According to ML-r²SCAN+rVV10, MgZrBi2 (P4/mmm) has an interband contribution to ε2 at 1 eV of 24. According to ML-r²SCAN+rVV10, Ga2SbP (P-4m2) (at 300 K) has a % of heat-carrying phonon scattering from 4ph processes of 12. According to ML-r²SCAN+rVV10, Eu12Zr6TeSe16F6 (P-1) has a N(EF) of 0.47 per eV per atom. At the ML-r2SCAN meta-GGA level, ZrW2B4 (Immm) shows an interband contribution to ε2 at 3 eV of 13.